Machine-learning estimates

ML-DFT (r2SCAN) gives a (102̄) slab of Sr₃As₂O₈ [P2₁/c, #14] a surface energy per unit area of 0.6 J/m2.
ML-r²SCAN+rVV10 gives the 1L BiOCl/TaC(100) interface a rigid work of separation of 0.5 J/m2.